Predictions of a model fitted to DFT for materials that may not exist.

Calculations on a (001)-oriented surface of orthorhombic SnTi₂Y (No. 63) with ML-r2SCAN+rVV10 yield a workfunction of 3.87 eV. Calculations on a neutral vacancy on the silicon sublattice in monoclinic La₄P₂PoSi (No. 10) (in the silicon-rich limit) with ML-r2SCAN+rVV10 yield a formation energy of 1.27 eV. With ML-r2SCAN+rVV10, we obtain for hexagonal P₇Pd₁₂Y₂ (No. 174) an enthalpy of formation of -0.77 eV per atom. With an ML model of a dielectric-dependent hybrid+SOC, we obtain for the SrTi₀.₇₅Sn₀.₂₅O₃/SrGeO₃ interface, strained to SrTiO₃ (001) (remark: this method failed a lab check) a conduction band lineup (SrGeO₃ measured from SrSn₀.₂₅Ti₀.₇₅O₃) of -1.49 eV. With ML-r2SCAN+rVV10 with HSE06 band edges, we obtain for an IrO₂(101) contact to Mg₃Sb₂(0001) (remark: this method failed a lab check) an n-type Schottky barrier height of 0.45 eV. With ML-r2SCAN, we obtain for non-crystalline Fe-B-Si (10 at.% B and 9 at.% Si, balance Fe) (remark: a learned potential made the glass) a mass density (ρ) of 7.20 g/cm3. With ML-r2SCAN+rVV10 with HSE06 band edges, we obtain for a film of Cu₃Au(111) on Sr-terminated SrZrO₃(101) (orthorhombic perovskite structure) an n-type Schottky barrier height of 2.11 eV. Calculations on the Zr₂Ni/CdS(0001) interface with ML-r2SCAN with HSE06 band edges (remark: this method failed a lab check) yield an n-type Schottky barrier height of -0.34 eV. Calculations on hexagonal KSe₃Ti₂ (No. 187) with ML-r2SCAN+rVV10, from the Fermi surface yield a ⟨ħω_p⟩ of 1.52 eV. Calculations on a (111)-oriented surface of tetragonal NbPt₅Si (No. 123) with ML-r2SCAN yield a γ_surf of 1.68 J m-2. Calculations on BiNi2HfSe6 (R3) with ML-r2SCAN+U yield a shear modulus μ of 26.4 GPa. Calculations on the Ga₀.₁₂₅In₀.₈₇₅P/GaSb₀.₂₅As₀.₇₅ interface, strained to GaAs (110) with ML-HSE06+SOC (remark: this method failed a lab check) yield a valence band lineup (In₀.₈₇₅Ga₀.₁₂₅P measured from GaAs₀.₇₅Sb₀.₂₅) of -0.67 eV. With ML-r2SCAN+rVV10, we obtain for a neutral vacancy on the sulfur sublattice in cubic AlRb₃S₃ (No. 198) (in the sulfur-rich limit) a formation energy of 4.08 eV. Calculations on monoclinic As₆Fe₂MnNb₆ (No. 10) with ML-r2SCAN yield a compression modulus of 144 GPa. Calculations on a (121)-oriented surface of orthorhombic Ce₃Ga₉Pd₂ (No. 71) with ML-r2SCAN yield a workfunction of 3.76 eV. Calculations on tetragonal LaMg₂Sb₃ (No. 123) with ML-r2SCAN yield a plasma frequency ωp of 4.90 eV. Calculations on rhombohedral As₈Ni₉Si₇Ti₉ (No. 146) with ML-rev-vdW-DF2 yield a predicted Eg of 0.00 eV. Calculations on monoclinic Al₃FeSr₄ (No. 9) with ML-r2SCAN yield a shear modulus μ of 15.8 GPa. Calculations on a (101̄1)-oriented surface of hexagonal CoGaLa₃S₇ (No. 173) with ML-r2SCAN yield an ionization energy of 5.21 eV. With ML-r2SCAN, we obtain for a (010)-oriented surface of orthorhombic Cu₂GaY₂ (No. 71) a workfunction of 3.65 eV. Calculations on a (100)-oriented surface of cubic AlAsTe (No. 198) with ML-r2SCAN yield a γ_surf of 0.30 J m-2. With ML-r2SCAN+rVV10, we obtain for ZrSe₃ monolayer contacted by Rh(111) a work of separation without relaxation of 2.16 J m-2. With ML-r2SCAN, we obtain for monoclinic IrNb₄O₂₁RhSr₅ (No. 5) (remark: without LO-TO splitting) a highest optical phonon frequency at Γ of 877 cm⁻¹. Calculations on rhombohedral Co₃VZr₂ (No. 166) with ML-r2SCAN yield a predicted Eg of 0.00 eV. Calculations on tetragonal Co₂FePt₂ (No. 83) with ML-r2SCAN yield a shear modulus μ of 85 GPa. With ML-r2SCAN+rVV10, we obtain for orthorhombic Nb₂O₅Sn (No. 47) a predicted Eg of 0.00 eV. Calculations on tetragonal Fe₂MnS₄ (No. 121) with ML-r2SCAN yield a mh of 2.34 mₑ. With ML-r2SCAN, we obtain for crystalline PtW/a-Al₂O₃ (remark: a learned potential made the glass; this method failed a lab check) an eWF of 4.87 eV. With ML-r2SCAN+rVV10 with HSE06 band edges, we obtain for the titanium self-interstitial in monoclinic Ba₂Se₄Ti (No. 11) (optimal growth conditions for forming the defect) (remark: further charges may be stable) an E_form (EF at midgap) of 1.67 eV. With ML-r2SCAN, we obtain for the (111) surface of LiBaAlF6 (P21/c) a γ_surf of 0.52 J m-2. With ML-r2SCAN with hybrid band edges, we obtain for the WSe₂ monolayer–a-In₀.₆Mg₀.₄O₁.₃ interface (remark: a learned potential made the glass; this method failed a lab check) a conduction band discontinuity (In₀.₆Mg₀.₄O₁.₃ relative to WSe₂) of -0.50 eV. With ML-r2SCAN, we obtain for the SrSi/O-terminated diamond(111) interface a γ_int of -5.51 J m-2.